Compound	Space group	Functional	Bulk modulus K [GPa]
Hf2Mo2C3	C2/m	ML-PBEsol	237
MgCaGe2	Pnma, #62	ML-r²SCAN	53
ZnCd2I6	P-31m, #162	ML-r²SCAN	13.4
RuNi4Cu16Zn4Mg7	Pm, #6	ML-r²SCAN	121
Ge4Li4Br2GaN8O6	P21	ML-r2SCAN+rVV10	54
Rb3TlTeF8	P-1	ML-r2SCAN+rVV10	25.5
CoClO4H	P-1, #2	ML-r2SCAN+rVV10	39.0
PdPtBa2	R3m, #160	ML-r2SCAN+rVV10	24.7